compound; symmetry; system; functional; remark; result
Na; Im3̄m; Na vacancy migration, path: the easiest; ML-r²SCAN on a learned potential's paths; -; migration barrier 0.0 eV
Sc₂Ni₂In; Cmmm; -; ML-r2SCAN; -; G-modulus 45 GPa
YCoO₃; Pnma; Mn on the Co site (Mn_Co); ML-HSE06; further charges may be stable; E(0/1−) - E_VBM 2.5 eV
Zr₃V₄O₃F₂₁; P1; -; ML-r2SCAN; -; G-modulus 33 GPa
Ni2CuGa; I4/mmm; -; ML-PBEsol; -; K_0 195 GPa
Sr₂CdWO₆; C2/m; -; ML-HSE06; -; high-frequency dielectric constant 4.1
amorphous GeAsTeSe (atomic ratio Ge:As:Te:Se = 17:11:27:45); -; -; ML-HSE06; a learned potential made the glass; estimated E_g excluding tail states 1.8 eV
Ir8GeCu7O32; P2; -; ML-r²SCAN+U; -; enthalpy of formation -0.8 eV per atom
Sc8Li3O2; C2/m; -; ML-LDA; -; G-modulus 31 GPa
AcNiZn; Pnma; -; ML-r2SCAN; without LO-TO splitting; highest-frequency Γ mode without LO–TO splitting 177 cm-1
K2TiTe3; C2/m; -; ML-r2SCAN; -; effective mass of holes 0.8 m0
NaCrS₂; R3m; -; ML-HSE06; -; high-frequency dielectric constant 6.3
NaFeIO6; P312; -; ML-r²SCAN+U; -; effective mass of holes 7 m0
EuCoGe₃; I4mm; -; ML-r2SCAN; -; enthalpy of formation -0.5 eV per atom
SrCuTeF; P4/nmm; H in an interstitial position (Hᵢ); ML-r²SCAN with HSE06 band edges; further charges may be stable; E(1+/0) - E_VBM 0.6 eV
KCuBi₂B₂S₇; Pnma; -; ML-r²SCAN+rVV10; -; direction-averaged coefficient of linear thermal expansion (CLTE) at room temperature 19 ×10⁻⁶ K⁻¹
V₂FePo₆O₁₈; C2/m; -; ML-HSE06; -; estimated energy band gap 1.8 eV
CaZrSiO₅; C2/c; -; ML-HSE06; -; high-frequency dielectric constant 3.2
Pd(111) on top of rock salt-structured KBr(001); -; -; ML-r²SCAN+rVV10 with HSE06 band edges; -; n-type barrier height 2.5 eV
NiCu3Al6; P3m1; -; ML-r2SCAN; -; estimated energy band gap 0.0 eV
Cs₂ZnSb₄; P4̄m2; -; ML-r²SCAN+rVV10; -; estimated energy band gap 0.3 eV
NaInS2; P21/c; -; ML-r2SCAN; -; clamped-ion permittivity ε_∞ computed with the r2SCAN functional 4.5
hexagonal close-packed Lu(0001) deposited on cubic GaN(110); -; -; ML-r²SCAN+rVV10 with HSE06 band edges; this method failed a lab check; n-type barrier height 0.8 eV
Ta₅Ga₆Si₂Ge₃; I4/mcm; -; ML-PBEsol; -; G-modulus 95 GPa